1. Ba4Hf3O10 (space group I4/mmm), Br on O's site, in the growth that favours it most: ML-r2SCAN with HSE06 band edges (remark: further charges may be stable) defect formation energy E^f for a mid-gap Fermi level 0.8 eV
2. BiNbO4 (space group P-1), W on Nb's site, in the growth that favours it most: ML-r2SCAN with HSE06 band edges (remark: further charges may be stable) defect formation energy E^f for a mid-gap Fermi level -0.8 eV
3. K2Mg2SbAs (space group P4mm), oxygen substitutional on arsenic, in the growth that favours it most: ML-r2SCAN+rVV10 with HSE06 band edges (remark: further charges may be stable) defect formation energy E^f for a mid-gap Fermi level 1.9 eV
4. Sc2TeSe2 (space group Immm), nitrogen substitutional on tellurium, in the growth that favours it most: ML-r2SCAN+rVV10 with HSE06 band edges (remark: further charges may be stable) defect formation energy E^f for a mid-gap Fermi level 2.3 eV
5. ordered Hf0.5Ti0.5O2 (space group P2/c), zinc substitutional on hafnium, in the growth that favours it most: ML-r2SCAN with HSE06 band edges (remark: further charges may be stable) defect formation energy E^f for a mid-gap Fermi level 1.3 eV
6. C2H6ONCl (space group P2_1/m), carbon-on-chlorine antisite, in the growth that favours it most: ML-r2SCAN with HSE06 band edges (remark: further charges may be stable) defect formation energy E^f for a mid-gap Fermi level 3.0 eV
7. HfGe3O8 (space group P1), nitrogen substitutional on oxygen, in the growth that favours it most: ML-r2SCAN with HSE06 band edges (remark: further charges may be stable) defect formation energy E^f for a mid-gap Fermi level 2.8 eV
8. Cu2HgSiTe3S (space group Cm), hydrogen interstitial: an ML model of the study of a defect (r2SCAN+rVV10, against HSE06's band edges) (remark: further charges may be stable) E_f(defect) at E_F = (E_V + E_C)/2 for the most favorable chemical potentials 1.6 eV
9. MgScVS4 (space group P4/n), N on S's site: an ML model of the study of a defect (r2SCAN+rVV10, against HSE06's band edges) (remark: further charges may be stable) E_f(defect) at E_F = (E_V + E_C)/2 for the most favorable chemical potentials 2.1 eV
10. Y2O(TeO3)2 (space group P4_2/ncm), yttrium self-interstitial, in the growth that favours it most: ML-r2SCAN with HSE06 band edges (remark: further charges may be stable) defect formation energy E^f for a mid-gap Fermi level 5.0 eV
11. ordered Ga0.5Al0.5N (space group I-42d), iron interstitial: an ML model of the study of a defect (r2SCAN, against HSE06's band edges) (remark: further charges may be stable) E_f(defect) at E_F = (E_V + E_C)/2 for the most favorable chemical potentials 5.3 eV
12. NaW2O5(AsO4) (space group P2_12_12_1), fluorine substitutional on oxygen: an ML model of the study of a defect (r2SCAN, against HSE06's band edges) (remark: further charges may be stable) E_f(defect) at E_F = (E_V + E_C)/2 for the most favorable chemical potentials -0.8 eV
13. C4H6N6O6 (space group P-1), C on H's site, in the growth that favours it most: ML-r2SCAN with HSE06 band edges (remark: further charges may be stable) defect formation energy E^f for a mid-gap Fermi level 1.3 eV
14. SrNdAlGeO6 (space group C2/c), interstitial Ru: an ML model of the study of a defect (r2SCAN, against HSE06's band edges) (remark: further charges may be stable) E_f(defect) at E_F = (E_V + E_C)/2 for the most favorable chemical potentials 7.8 eV
15. Cd2(O2)F2 (space group C2/m), hydrogen interstitial: an ML model of the study of a defect (r2SCAN+rVV10, against HSE06's band edges, with one trapped carrier's self-interaction removed) (remark: further charges may be stable) E_f(defect) at E_F = (E_V + E_C)/2 for the most favorable chemical potentials 0.9 eV
16. tungsten(VI) oxide (WO3) (space group P2_1/c), argon interstitial, in the growth that favours it most: ML-r2SCAN with HSE06 band edges (remark: further charges may be stable) defect formation energy E^f for a mid-gap Fermi level 1.5 eV
17. K2Hg(TeO3)2 (space group P-1), O vacancy, in the growth that favours it most: ML-r2SCAN with HSE06 band edges (remark: further charges may be stable) defect formation energy E^f for a mid-gap Fermi level 1.0 eV
18. Nb3Sb2Te5 (space group I-43m), thulium substitutional on tellurium, in the growth that favours it most: ML-r2SCAN with HSE06 band edges (remark: further charges may be stable) defect formation energy E^f for a mid-gap Fermi level 3.1 eV
19. HfGe2O6 (space group C2/c), Mn on Hf's site, in the growth that favours it most: ML-r2SCAN with HSE06 band edges (remark: further charges may be stable) defect formation energy E^f for a mid-gap Fermi level 1.2 eV
20. KTbS2 (space group R-3m), oxygen substitutional on sulfur, in the growth that favours it most: ML-r2SCAN+rVV10 with HSE06 band edges (remark: further charges may be stable) defect formation energy E^f for a mid-gap Fermi level 0.9 eV
21. Sb2AsS2 (space group C2/m), fluorine substitutional on sulfur, in the growth that favours it most: ML-r2SCAN+rVV10 with HSE06 band edges (remark: further charges may be stable) defect formation energy E^f for a mid-gap Fermi level 0.6 eV
22. ordered Ge0.125Si0.875O2 (space group P3_121), sodium interstitial: an ML model of the study of a defect (r2SCAN, against HSE06's band edges) (remark: further charges may be stable) E_f(defect) at E_F = (E_V + E_C)/2 for the most favorable chemical potentials 0.3 eV
23. Pb5Bi2S8 (space group Cmcm), sulfur self-interstitial, in the growth that favours it most: ML-r2SCAN+rVV10 with HSE06 band edges (remark: further charges may be stable) defect formation energy E^f for a mid-gap Fermi level 0.9 eV
24. InGa2P3 (space group Cc), interstitial Ga, in the growth that favours it most: ML-r2SCAN+rVV10 with HSE06 band edges (remark: further charges may be stable) defect formation energy E^f for a mid-gap Fermi level 3.2 eV